Estimates, from a fitted model

Columns: ML-estimated static relative permittivity; ML-estimated bulk modulus B [gigapascals]; ML-estimated Debye temperature [K]; ML-estimated highest phonon frequency [cm-1]
Dy6AsN3O6 | 16.6, 150, 383, 735
Mo0.3W0.7S2 | 11.5, 55, 274, 463
PbB2S1.88W0.12O2 | 16.6, 38, 259, 1451
BaSe2SrO6 | 9.2, 44, 283, 820
CaHfNb2Se8 | 30.2, 45, 220, 288
PbTi0.26Sn0.74O3 | 212, 110, 326, 768
GaIO | 7.5, 30, 199, 747
Sr3Zr2TiO9 | 72, 150, 527, 801
DyTiNbO6 | 27.0, 160, 482, 867
Eu2Mn2O7 | 20.3, 200, 497, 660
Ca2BeTeO6 | 14.3, 160, 597, 862
BaCeSe3 | 18.5, 49, 200, 208
HAgMoO4 (Fd-3m) | 8.2, 56, 220, 1743
Ba3Re2MnO9 | 23.0, 140, 348, 725
Ba2InNb0.2Ta0.8La0.036O6.054 | 27.3, 150, 433, 808
ZnMoSeO6 | 12.6, 51, 311, 996
Mg0.98Fe0.02S | 15.2, 77, 537, 268
CGe | 10.1, 200, 741, 772
PrDy2O4F (P4/mmm) | 17.7, 130, 376, 621
VAg2P3O11 | 10.2, 62, 366, 1271
Tb4Zn3S3N4 | 18.7, 100, 353, 558
Li2As12Pb9O40 | 19.7, 62, 296, 937
Cr5IO9Pb2 (Pnn2, orthorhombic) | 17.9, 100, 348, 695
Cu3SO6 | 8.6, 66, 375, 1220